Estimates, from a fitted model

# ML-estimated static dielectric constant; ML-estimated thermal conductivity [W/(m K)]; ML-estimated band gap [eV]; ML-estimated average atomic volume [Å³]; ML-estimated linear thermal expansion coefficient [10⁻⁶/K]
NaBiSWO8 | 25.1, 1.28, 3.42, 13.25, 13
LiCl0.25Br0.75 | 12.5, 1.41, 7.53, 20.1, 47
Sn2MnZn3N6 | 13.0, 12.3, 1.60, 12.78, 5.1
AgTa0.7Nb0.3O3 | 360, 1.87, 2.92, 12.21, 8
Ba0.6Sr2.4LaNb3O12 | 44.8, 1.13, 4.03, 14.07, 12
tetragonal IrMoAgSO8 (I4_1/a, No. 88) | 8.5, 1.65, 2.31, 12.80, 12
Zr2La2GeO9 | 20.7, 1.81, 4.98, 13.53, 8.0
tetragonal Bi0.3Sc0.7VO4 (I4_1/amd, No. 141) | 26.2, 2.80, 2.70, 12.90, 5.8
monoclinic InNaCl2O7 (P2_1/c, No. 14) | 6.7, 1.48, 5.94, 14.93, 36
rhombohedral VBeLiS4 (R-3, No. 148) | 8.9, 2.81, 1.64, 19.83, 17
Ca3LaV3S12 | 14.0, 1.05, 1.56, 22.0, 13
YBa4B3O10 | 11.7, 1.62, 5.54, 15.19, 12
Ge3O9SnSr | 8.7, 2.59, 4.64, 14.20, 3.2
La2NbFeO7 (Fd-3m) | 33.3, 2.11, 2.13, 12.96, 8
Mo2Ca3F18 | 6.4, 1.64, 4.74, 13.84, 18
MgTiNd2O6 | 25.6, 3.09, 3.77, 11.93, 10
CsSn3 | 19.1, 0.90, 0.67, 38.8, 25
Rb0.35Na0.15MnO2 | 11.7, 2.29, 1.43, 13.01, 14
Al0.75In0.25N | 9.7, 20.1, 3.98, 11.52, 4.4
NbTiHoS6 | 38.3, 1.70, 0.76, 20.3, 13
BiSr4B3O10 | 14.5, 1.20, 3.63, 13.80, 13
AgTa0.87Nb0.13O3 | 346, 2.28, 3.02, 12.21, 7.8
LaH6Ag3Ti6N6O3 | 19.8, 5.7, 1.47, 10.42, 12
YHSeO5 | 9.5, 2.13, 5.02, 12.09, 13
SeI4 | 7.6, 0.62, 1.20, 40.2, 43
EuC2Co3O9 | 10.9, 3.82, 2.41, 10.47, 10
TaGdSr2O6 | 28.4, 2.50, 4.66, 14.32, 7.9
orthorhombic ZnKAsO4 (Pna2_1, No. 33) | 6.9, 2.10, 4.79, 15.79, 17
CoSe0.04Te0.96MoO6 | 13.2, 1.89, 2.87, 13.04, 14
Bi4Ge3Se12 | 48.9, 0.71, 0.76, 26.9, 14
Na2V2PdO7 | 8.2, 2.42, 1.65, 13.61, 18
Cd5OF8 | 9.8, 1.88, 5.28, 13.37, 18